Approximate values from a learned model for materials that may not exist

With ML-r²SCANh, we obtain for rhombohedral CaB2SnO6 (R3) an electronic permittivity of 3.06.

With ML-r²SCAN with HSE06's shift, we obtain for AsSbSe glass (atomic ratio As:Sb:Se = 12:17:71) (remark: a learned potential made the glass; this method failed a lab check) an estimated Tauc gap of 1.32 eV.

Calculations on tetragonal Sr2ScRh4Sn3 (P-4m2) with ML-DFT (r2SCAN) yield a plasma frequency of 3.00 eV.

Calculations on PdAs2(100)/monoclinic HfO2(11-1), lattice match 2 with ML-r²SCAN+rVV10 with HSE06 band edges (remark: this method failed a lab check) yield an electron barrier of 2.28 eV.

With ML-DFT (r2SCAN), we obtain for Sn14.1In13.8Ga9.3O62.8 glass (remark: a learned potential made the glass) a static dielectric constant of 14.7.

With ML-r²SCAN+rVV10, we obtain for In–Ge–O glass (38.6 at.% In, 1.2 at.% Ge and 60.2 at.% O) (remark: a learned potential made the glass) a formation energy of -1.77 eV/atom.

With ML-r²SCAN+rVV10, we obtain for the (001) surface of tetragonal AlO2 (I4/mmm) an ionization energy of 7.23 eV.

Calculations on In0.25Ga0.75As0.75Sb0.25/Al0.5Ga0.5As0.5625Sb0.4375 on In0.75Al0.25As(001) with ML-HSE06 + spin-orbit coupling (remark: this method failed a lab check) yield an electron barrier from the first layer into the second of 0.73 eV.

Calculations on Ba3CaNi14Ge9O34 (P-3m1) with ML-r²SCAN+U (remark: without LO-TO splitting) yield a highest zone-center phonon of 830 cm⁻¹.

Calculations on orthorhombic ordered Ba0.75Ca0.25O (Imm2) with ML-DFT (r2SCAN) yield a mean lattice thermal conductivity with one isotope of each element at 300 K by the Boltzmann equation in r2SCAN of 3.5 W/(m K).

With ML-r²SCAN+U, we obtain for the (100) surface of Sc2In3Ru6Se4O30 (P-1) a surface energy of 0.72 J/m².

With ML-DFT (r2SCAN), we obtain for a neutral vacant Na site in monoclinic Na2CuRhF7 (C2/c) (Na-rich growth conditions) a formation energy of 4.18 eV.

With ML-DFT (r2SCAN), we obtain for an Yb contact to ZnS(001) an interface energy of -4.51 J/m².

With ML-r²SCAN+rVV10, we obtain for rhombohedral Rb2O (R-3m) a hole mass of 5.0 m_e.

With ML-DFT (r2SCAN), we obtain for monoclinic LaY7Al8Se24 (P2) a mean linear thermal expansion at 300 K of 9.3 ppm/K.

With ML-HSE06 + spin-orbit coupling, we obtain for In0.125Al0.875As/GaAs on CdS0.6875Se0.3125(001) (remark: this method failed a lab check) a hole barrier from the first layer into the second of -0.53 eV.